Approximate values: calculated results with some random noise added.

For reference, the approximate hybrid DFT (HSE06) ΔE_m for migration in the (0 0 1) plane for the Si–vacancy pair moving on the Y sublattice in rhombohedral YOF (R-3m, doubly negative) is about 2.84 eV.
Result for Hf migration by the interstitial mechanism in MoS2 (P63/mmc, bulk 2H, charge 0) (remark: In r2SCAN a form with the displaced host atom further from the guest, or the host further rearranged, lies up to 0.3 eV below the lowest compact form; If the spin changes on the way, to 2 unpaired electrons, the barrier in r2SCAN could be as low as 1.14 eV), approximate hybrid DFT (HSE06) level, ΔE_m for migration in the (0 0 1) plane: about 1.75 eV.
The migration energy along [0 1 0] for the Y–vacancy pair moving on the Ga sublattice in β-Ga2O3 (C2/m, triply negative) (remark: r2SCAN's barrier changed by +0.34 eV from the smaller supercell to the larger, so it may not be converged in the cell's size; In r2SCAN a form with the empty site further from the guest, or the host further rearranged, lies up to 0.2 eV below the lowest compact form), according to approximate DFT (r2SCAN), is about 1.47 eV.
The three-dimensional migration energy that approximate hybrid DFT (HSE06) assigns to Cr_i diffusion in GaP (singly positive, unpaired electrons: 5) is about 0.82 eV.
In this work, the three-dimensional migration energy for H migration by the interstitial mechanism in Al2O3 (R-3c, corundum, charge -1) at the approximate hybrid DFT (HSE06) level is 1.75 eV.
With the approximate hybrid DFT (HSE06) functional, the migration energy along [0 0 1] for K_i diffusion in rutile SnO2 (P42/mnm, singly positive) works out to 0.1 eV.
Question: For K_i diffusion in 4H-SiC (P63mc, singly positive) (remark: r2SCAN's barrier changed by -0.42 eV from the smaller supercell to the larger, so it may not be converged in the cell's size; At the highest saddle the closed shell isn't the lowest electronic state), what is the ΔE_m for migration in the (0 0 1) plane in approximate DFT (r2SCAN)? Answer: about 2.7 eV.
The approximate hybrid DFT (HSE06) prediction for the migration energy along [0 0 1] of N migration by the vacancy mechanism in HfO2 (Pca21, polar orthorhombic, on O's site, paired with a vacancy of O, charge +1) is 1.04 eV.
Property: three-dimensional migration energy; system: the S–vacancy pair moving on the N sublattice in TiN; approximate DFT (r2SCAN) value: 4.18 eV.
System: the Sr–vacancy pair moving on the Sn sublattice in rutile SnO2 (P42/mnm, net charge -6) (remark: The guest and the vacancy have formal charges of one sign, so they may repel, and be kept together only by the definition); functional: approximate hybrid DFT (HSE06); three-dimensional migration energy: about 1.88 eV.
The short answer is that the approximate hybrid DFT (HSE06) three-dimensional migration energy for S_i diffusion in 3C-SiC (F-43m, doubly positive) is 3.02 eV.
What does approximate hybrid DFT (HSE06) give for the three-dimensional migration energy of the B–vacancy pair moving on the Y sublattice in bixbyite Y2O3 (Ia-3, triply negative)? 2.04 eV.
For reference, the approximate hybrid DFT (HSE06) three-dimensional migration energy for the Zn–vacancy pair moving on the Ca sublattice in fluorite-type CaF2 (Fm-3m, doubly negative) is about 1.88 eV.
Density functional theory with approximate DFT (r2SCAN) puts the three-dimensional migration energy for Be_i diffusion in AlAs (doubly positive) at 1.20 eV.
The approximate DFT (r2SCAN) result for the three-dimensional migration energy of As_i diffusion in bixbyite In2O3 (Ia-3, net charge +5) (remark: r2SCAN's barrier changed by -0.31 eV from the smaller supercell to the larger, so it may not be converged in the cell's size; In r2SCAN a form with the displaced host atom further from the guest, or the host further rearranged, lies up to 0.2 eV below the lowest compact form) is about 1.35 eV.
When Hf_i diffusion in InP (net charge +4) is treated with approximate hybrid DFT (HSE06), the three-dimensional migration energy is about 2.58 eV.
The approximate DFT (r2SCAN) value of the three-dimensional migration energy for Mn migration by the interstitial mechanism in ZnTe (F-43m, zinc-blende, charge +2, unpaired electrons: 5) is about 0.19 eV.
